Note: every value here is a machine-learned estimate of the named method's result; none was calculated or measured. Some random noise has been added.

According to ML-HSE06, the total association energy (energy released when the vacancy and all dopants come together, all species neutral) for the dopant-decorated vacancy Mg3InV in Si (Fd-3m) equals 6.4 eV.
The segregation energy (dopant energy at the best interface site minus that inside the semiconductor) that ML-r2SCAN assigns to Ru at an interstitial site in the interfacial region of PdSn4 (relaxed from COD 1536196)/Si(110) (remark: an idealized interface) is -1.3 eV.
Result for Cl at an interstitial site attached to the vacancy-dopant cluster Al4V in Si, ML-HSE06 level, interstitial detachment energy (cost of moving the added interstitial far from the cluster, all species neutral): 5.3 eV.
We report the ML-r2SCAN interfacial segregation energy for B occupying one Si site sitting between the V5Si3 film and the SiGe(001) surface (remark: an idealized interface) as -1.9 eV.
Entry for interstitial Pd and substitutional Re on the Si site on neighbouring sites in SiGe: ML-HSE06 binding energy (separated minus paired, all defects neutral) = 1.27 eV.
Modelling the Pb(111)/Ta-ended 211 MAX-type Ta2AlC(0001) stack with 8.2e14 S atoms per square centimetre between the layers (remark: this method has passed no lab check, and failed one on pairs that react) with ML-r2SCAN+rVV10, one finds that the relaxed separation work is 0.6 J/m².
Evaluating the bulk-to-interface segregation energy for Mg occupying one Si site at the junction of Ti2Pd and Si(110) (remark: an idealized interface) with ML-r2SCAN gives -2.8 eV.
System: the nearest-neighbour pair of the Zr-on-In substitution and substitutional F on the As site in InGaAs2; functional: ML-HSE06; association energy (energy released on pairing, with all species neutral): about 0.9 eV.
The ML-r2SCAN+rVV10 functional places the film-substrate work of separation (including relaxation, with the impurity remaining on the surface where it is more stable) for Nb(110) bonded to rock salt-type HfN(110) with C at an areal density of 7.5 nm^-2 in between (remark: this method has passed no lab check, and failed one on pairs that react) at 3.3 J/m².
The ML-HSE06 functional places the defect-pair binding energy (all species neutral, positive for attraction) for the 1NN complex of the Cu_i defect with S on the O sublattice in TiO2 (P42/mnm) at about 0.0 eV.
Going by ML-HSE06, the neutral-interstitial binding energy for interstitial Pd attached to the vacancy-centred B3V cluster in silicon should be 3.6 eV.
For a substitutional Mg atom at the buried interface of Al-covered Ge(001) (remark: an idealized interface), we find the ML-r2SCAN dopant segregation energy (positive if the dopant prefers the semiconductor interior to every interface site) to be -1.5 eV.
With exchange and correlation described by ML-r2SCAN, the relaxed work of separation (cost per unit area of detaching the film, with the impurity on the more favourable face) for the Cr(110)/Na2O(111) (antifluorite structure) interface after the addition of F at a dose of 8.7e14 cm^-2 (remark: not checked against measurements) is 0.6 J/m².
Within the ML-HSE06 approximation, the binding energy (energy released when two neutral defects form a neutral pair) for the 1NN complex of O substituting for Ge with one Mo atom in place of a host Ge atom in Ge takes the value 2.5 eV.
The entry for one O atom in an interstitial position at the junction of Pt3Si and SiGe(001) (remark: an idealized interface) records the ML-r2SCAN interface segregation energy (referenced to the dopant inside the semiconductor, negative if the best interface site attracts it) as -0.4 eV.
The segregation energy (energy change on moving the dopant from inside the semiconductor to its most stable interface site) that ML-r2SCAN assigns to the Pb/Si(111) heterointerface hosting Ag at an interstitial site (remark: an idealized interface) is -2.2 eV.
The short answer is that the ML-HSE06 association energy (energy released on pairing, with all species neutral) for the first-neighbour pair formed by a single Ga atom replacing Si and Sr substituting for Si in silicon is 0.7 eV.
